Values estimated by a neural network for possibly hypothetical materials (not simulated directly)

We ran ML-r²SCAN and r²SCAN+rVV10 on Al₃Tl₉Fe₄Se₉S₈ [No. 59] and found that its high-frequency dielectric constant ε_∞ is 9.0. When Ag₀.₅K₀.₅NbO₃/KTaO₃ on BaTiO₃(001) is calculated with an ML model of a dielectric-dependent hybrid + spin-orbit coupling (remark: this method failed a lab check), the conduction band offset E_c(KTaO₃) − E_c(K₀.₅Ag₀.₅NbO₃) is 0.59 eV. When the (110) surface of Ca2YSbO2 [C2/c] (from the bulk band edges) is calculated with ML-r²SCAN+rVV10, the VBM depth below vacuum is 2.60 eV. When Zn₃BiS₆ (zinc bismuth sulfide) [No. 87] is calculated with ML-r²SCAN+rVV10, the ΔH_f is -0.48 eV atom⁻¹. When crystalline HfW on amorphous Al2O3 is calculated with ML-DFT (r2SCAN) (remark: a learned potential made the glass; this method failed a lab check), the effective work function is 3.83 eV. When amorphous Zn53Si38Ga9 oxide is calculated with ML-DFT (r2SCAN) (remark: a learned potential made the glass), the total dielectric constant (electronic + ionic) is 8.5. When Pd₃Te₂(010) (Cmcm) on a RbHgF₃(100) (Pm3̄m) substrate is calculated with ML-r²SCAN+rVV10 (remark: this method failed a lab check), the W_sep is 1.18 J m⁻². When amorphous La56Ge23W21 oxide is calculated with ML-r²SCAN+rVV10 (remark: a learned potential made the glass), the formation energy relative to the pure elements is -2.98 eV atom⁻¹.